Estimated by a model fitted to DFT

crystal	system	theory	remark	(+1/0) thermodynamic transition level above the valence band edge [eV]
4H-CSi	sulfur substituting for silicon complexed with interstitial hydrogen	ML-predicted HSE06	shallow levels aren't counted	2.52